Estimates, from a fitted model

Each compound, then its ML-estimated average volume per atom [Å³]
NiNaH$_{3}$Si$_{3}$O$_{6}$ is 12.57
EuCd2Nb2Fe4 is 16.89
C$_{9}$H$_{4}$O$_{2}$SeTe is 13.52
gadolinium copper arsenide (GdCu$_{2}$As) is 17.15
SiGa$_{4}$O$_{8}$ is 10.56
HoZn$_{2.98}$Ga$_{0.02}$ intermetallic is 18.34
Cu$_{2}$Te$_{4}$As$_{7}$H$_{19}$C$_{11}$ is 14.92
SrCdGe0.99Si0.01Te4 is 33.2